Machine-learning estimates, not calculations

tetragonal TiAl$_3$(112)/hexagonal AlN(10$\bar{1}$0) junction | ML-predicted r2SCAN+rVV10 (remark: this method failed a lab check: work of separation) | work of separation (WoS) 2.33 J/m2
Fm-3m VH2(111) on P-3m1 MgBe2N2(0001) | ML-predicted r2SCAN+rVV10 (remark: this method failed a lab check: work of separation) | work of separation (WoS) 2.15 J/m2
β-W(110)/δ-Ni$_2$Si(100) junction | ML-predicted r2SCAN+rVV10 | work of separation (WoS) 4.96 J/m2
rhombohedral Ni$_3$Se$_2$(10$\bar{1}$1)/tetragonal NaMgAs(101) junction | ML-predicted r2SCAN+rVV10 (remark: this method failed a lab check: work of separation) | work of separation (WoS) 0.73 J/m2
TaN(10$\bar{1}$1) (P$\bar{6}$m2)/orthorhombic CaH$_2$(011) junction | ML-predicted r2SCAN+rVV10 (remark: this method failed a lab check: work of separation) | work of separation (WoS) 2.36 J/m2
Tl(0001)/YSi(010) | ML-predicted r2SCAN+rVV10 (remark: this method has passed no lab check, and failed one on pairs that react) | interfacial cleavage energy 1.3 J/m2
hexagonal LaZn$_5$(11$\bar{2}$1)/B2 TiRe(100) junction | ML-predicted r2SCAN+rVV10 | work of separation (WoS) 3.81 J/m2
Pnma Ru4Si3(001) on R-3 ZnSnF6(01-12) | ML-predicted r2SCAN+rVV10 (remark: this method failed a lab check: work of separation) | work of separation (WoS) 0.77 J/m2
fcc Pd(110)/trigonal Ni$_2$In$_3$(01$\bar{1}$1) junction | ML-predicted r2SCAN+rVV10 | work of separation (WoS) 3.58 J/m2
R-3 CaSnF6(01-12) on Pm-3m LaAlO3(110) | ML-predicted r2SCAN+rVV10 | work of separation (WoS) 1.24 J/m2
cubic CdTe(110)/β-ZrMo$_2$O$_8$(001) junction | ML-predicted r2SCAN+rVV10 | work of separation (WoS) 0.32 J/m2
Ta(110)/TiSi-terminated Ti$_5$Si$_3$(0001) | ML-predicted r2SCAN+rVV10 (remark: this method has passed no lab check, and failed one on pairs that react) | interfacial cleavage energy 4.24 J/m2
P-3m1 HfS2(0001) on P21/c TlAsS2(001) | ML-predicted r2SCAN+rVV10 | work of separation (WoS) 0.31 J/m2
Immm V3B4(001) on Pm-3n Nb3Sn(110) | ML-predicted r2SCAN+rVV10 | work of separation (WoS) 5.15 J/m2
cubic Cu$_3$Au(111)/PbFCl-type CaHBr(001) junction | ML-predicted r2SCAN+rVV10 (remark: this method failed a lab check: work of separation) | work of separation (WoS) 0.33 J/m2
cubic CdSe(110)/cubic Ag$_3$PO$_4$(110) junction | ML-predicted r2SCAN+rVV10 | work of separation (WoS) 0.79 J/m2
rhombohedral CuAlO$_2$(01$\bar{1}$2)/zinc-blende ZnTe(110) junction | ML-predicted r2SCAN+rVV10 | work of separation (WoS) 0.56 J/m2
orthorhombic YGe(111)/trigonal NiTe$_2$(0001) junction | ML-predicted r2SCAN+rVV10 | work of separation (WoS) 1.1 J/m2
P6/mmm HfB2(0001) on P63mc ZnO(10-10) | ML-predicted r2SCAN+rVV10 (remark: this method failed a lab check: work of separation) | work of separation (WoS) 3.5 J/m2
cubic Ir(100)/hexagonal Hf(0001) junction | ML-predicted r2SCAN+rVV10 | work of separation (WoS) 7.04 J/m2
P63/mmc Tc(10-10) on Cmcm InBr(010) | ML-predicted r2SCAN+rVV10 (remark: this method failed a lab check: work of separation) | work of separation (WoS) 1.5 J/m2
Fd-3m LaRh2(100) on P63/mmc Sr(0001) | ML-predicted r2SCAN+rVV10 | work of separation (WoS) 2 J/m2
fcc Pt(110)/cubic BaSe(100) junction | ML-predicted r2SCAN+rVV10 (remark: this method failed a lab check: work of separation) | work of separation (WoS) 1.6 J/m2
In(101) on Ti-ended CaTiO3(010) (orthorhombic perovskite structure) | ML-predicted r2SCAN+rVV10 (remark: this method failed a lab check: a work of adhesion's change between two substrates) | interfacial cleavage energy 0.61 J/m2
cubic NaBr(100)/cubic RbCaF$_3$(100) junction | ML-predicted r2SCAN+rVV10 | work of separation (WoS) 0.38 J/m2
anti-ThCr2Si2-type Gd$_2$BiO$_2$(103)/rhombohedral AgScO$_2$(01$\bar{1}$2) junction | ML-predicted r2SCAN+rVV10 (remark: this method failed a lab check: work of separation) | work of separation (WoS) 1.15 J/m2
monoclinic CoGe(100)/tetragonal HfO$_2$(001) junction | ML-predicted r2SCAN+rVV10 (remark: this method failed a lab check: work of separation) | work of separation (WoS) 0.84 J/m2
hcp Os(10$\bar{1}$0)/hexagonal NiSb(10$\bar{1}$1) junction | ML-predicted r2SCAN+rVV10 | work of separation (WoS) 3.6 J/m2
cubic Ti$_2$C(111)/bcc W(111) junction | ML-predicted r2SCAN+rVV10 | work of separation (WoS) 4.69 J/m2
Fm-3m YH2(110) on F-43m AlSb(110) | ML-predicted r2SCAN+rVV10 (remark: this method failed a lab check: work of separation) | work of separation (WoS) 1.21 J/m2
hexagonal Tb(0001)/orthorhombic ThS$_2$(001) junction | ML-predicted r2SCAN+rVV10 (remark: this method failed a lab check: work of separation) | work of separation (WoS) 2.38 J/m2
bcc V(110)/rhombohedral KYS$_2$(10$\bar{1}$4) junction | ML-predicted r2SCAN+rVV10 (remark: this method failed a lab check: work of separation) | work of separation (WoS) 1.7 J/m2